Crystal  Symmetry  Method  Predicted band gap [eV]
In3CuNi2Ge3  Pmmn  ML-hybrid DFT (HSE06)  0.0
ScPu<sub>4</sub>LiK<sub>2</sub>O<sub>8</sub>  R3m, no. 160  ML-hybrid DFT (HSE06)  0.5
Sn<sub>11</sub>PbS<sub>24</sub>  R-3, no. 148  ML-HSE06+D3  1.6
NbTaLi<sub>2</sub>O<sub>6</sub>  R-3, no. 148  ML-DD-RSH-CAM with spin-orbit coupling  5.6
Rb<sub>3</sub>CuTe<sub>2</sub>O<sub>6</sub>  P-3m1, no. 164  ML-hybrid DFT (HSE06)  3.2
CsGdOF2  Pnma  ML-hybrid DFT (HSE06)  5.5
Mg2NiF6  P42/mnm  ML-hybrid DFT (HSE06)  6.7
NiNb<sub>2</sub>Se<sub>6</sub>  C2/m, no. 12  ML-hybrid DFT (HSE06)  0.0
Li<sub>2</sub>NaTe<sub>3</sub>As<sub>3</sub>S<sub>3</sub>  P-1, no. 2  ML-DD-r2SCANH with spin-orbit coupling  1.3
LiCl<sub>5</sub>  Cm, no. 8  ML-hybrid DFT (HSE06)  3.2
Sr16BaCd7P16  P1  ML-HSEsol  1.6
SiPdSb  P6<sub>3</sub>/mmc, no. 194  ML-hybrid DFT (HSE06)  0.0
Sb<sub>3</sub>TiO<sub>8</sub>H<sub>3</sub>  P2<sub>1</sub>/m, no. 11  ML-hybrid DFT (HSE06)  3.5
Li<sub>5</sub>SiP<sub>3</sub>  P2<sub>1</sub>/c, no. 14  ML-hybrid DFT (HSE06)  1.9
Ti<sub>3</sub>GaTl<sub>9</sub>O<sub>12</sub>  R-3, no. 148  ML-DD-RSH-CAM with spin-orbit coupling  2.9
MgCu<sub>4</sub>O<sub>3</sub>  P-1, no. 2  ML-GW (G₀W₀@r2SCAN)  1.0
Rb3NaCe2S6  C2/m  ML-hybrid DFT (HSE06)  2.5
Tc<sub>2</sub>CuO<sub>8</sub>  P-1, no. 2  ML-DD-r2SCANH  4.2
TiPa<sub>4</sub>Ag<sub>7</sub>F<sub>44</sub>  P1, no. 1  ML-hybrid DFT (HSE06)  1.9
InCr<sub>3</sub>P<sub>4</sub>O<sub>16</sub>  Cm, no. 8  ML-hybrid DFT (HSE06)  1.8
NaAs  P2<sub>1</sub>/c, no. 14  ML-hybrid DFT (HSE06)  1.2
Cu<sub>2</sub>SrTe<sub>2</sub>S<sub>6</sub>  P-1, no. 2  ML-hybrid DFT (HSE06)  1.1
Pa<sub>2</sub>ScZr<sub>11</sub>N<sub>17</sub>  Fd-3m, no. 227  ML-hybrid DFT (HSE06)  0.0
CuYRbTe<sub>3</sub>  Cmcm, no. 63  ML-hybrid DFT (HSE06)  0.0